Machine-learning estimates, not calculations

crystal, space group, case, theory, remark, result
α-Al2O3, R-3c, Sn on Al's site next to interstitial Be, ML-estimated HSE06, -, binding energy of the complex for Sn_Al′ + Beᵢ•• -> (Sn_Al–Beᵢ)• (positive means attraction) 2.21 eV
4H-silicon carbide, "P6₃mc, #186", "silicon-vacancy-assisted migration of silicon-site tantalum, +3 charge state", estimated HSE06, -, migration barrier 5.47 eV
wurtzite ZnO, P63mc, Se on O's site next to interstitial H, estimated HSE06, -, binding energy of the complex for Fermi energy at the valence band edge (positive means attraction) -0.3 eV
CaF2, Fm-3m, Ta on Ca's site next to interstitial Mn, ML-estimated HSE06, shallow levels aren't counted, (−2/−1) charge transition level above the VBM 8.69 eV